| Formula | Space group | Case | Method | Remark | Result |
|---|---|---|---|---|---|
| Pm-3m Sr3BiN (110)/P2/c ZnWO4 (010) interface | - | - | ML-r²SCAN+rVV10 | this method failed a lab check | work of separation W_sep 0.84 J/m² |
| Si-Al-O-N glass (cation ratio Si:Al = 74:26, N/(N+O) = 0.19) | - | - | ML-r²SCAN+rVV10 | a learned potential made the glass | Young's modulus of elasticity 110 GPa |
| amorphous W34Se66 | - | - | ML-r²SCAN with HSE06's shift | a learned potential made the glass; this method failed a lab check | predicted Tauc optical gap 1.95 eV |
| I4_1/a CaWO4 (001)/P4/nmm BiOI (001) | - | - | ML-r²SCAN+rVV10 with HSE06 band edges | - | Ev(film) - Ev(substrate) -1.46 eV |
| Ba3Ca5Sn2S10 | P-3m1 | S vacancy defect (Vac_{S}) | ML-DD-RSH-CAM | further charges may be stable | transition level ε(0/-1) measured from the VBM 2.44 eV |
| two-layer P2O3 | - | - | ML-r²SCAN+rVV10 | this method failed a lab check | ideal work of separation 0.211 J/m² |
| tantalum trisulphide | P2_1/c | - | ML-DFT-HSE06 | - | predicted Eg 0.59 eV |
| I4/mmm In (001)/Pnma YF3 (101) interface | - | - | ML-r²SCAN+rVV10 | this method failed a lab check | work of separation W_sep 0.30 J/m² |